Surrogate-model predictions for materials that may not exist.

When MgZn4Te5 (P3m1) is calculated with ML-HSEsol, the static dielectric constant κ is 9.0.
When tetragonal AgYTe2(001) covered by tetragonal Ca2ZnN2(001) is calculated with ML-r²SCAN+rVV10 with HSE06 band edges, the valence band lineup (Ca2ZnN2 measured from AgYTe2) is 0.18 eV.
When the Al0.5Ga0.5As0.9375P0.0625/ZnCdS (Zn fraction 0.375) heterojunction on GaAs(001) is calculated with ML-HSE06 + spin-orbit coupling (remark: this method failed a lab check), the valence band lineup (Al0.5Ga0.5As0.9375P0.0625 measured from Zn0.375Cd0.625S) is 1.25 eV.
We ran ML-r²SCAN+rVV10 on ScSr2Cl7 (P2_1/c) and found that its electron effective mass m* is 14.9 m_0.
When amorphous Si18As49Te33 (at.%) is calculated with ML-r²SCAN+rVV10 (remark: a learned potential made the glass), the formation energy per atom (E_form) is 0.07 eV atom⁻¹.
We ran ML-HSE06 on YRbSiS4 (Pnma) and found that its electronic contribution to the dielectric constant is 4.13.
When RbTlAu2I4 (I222) is calculated with ML-HSE06, the electronic contribution to the dielectric constant is 4.45.
We ran ML-r2SCAN on NiHfGeO2 (Cm) and found that its predicted bandgap is 0.00 eV.
When the Re(0001)–RuO2(110) (rutile type) interface is calculated with ML-r²SCAN+rVV10 (remark: this method failed a lab check), the ideal work of separation is 2.99 J/m².
We ran ML-r²SCAN+rVV10 with HSE06 band edges on the In(101)–LaInO3(001) (orthorhombic perovskite type) interface and found that its electron injection barrier is 1.37 eV.
When Ag2STeSe2 (Cmc21) is calculated with ML-HSE06, the predicted bandgap is 1.81 eV.
When the (10-1) facet of AgCu2O10S2 (C2/m) is calculated with ML-r2SCAN, the work function is 7.06 eV.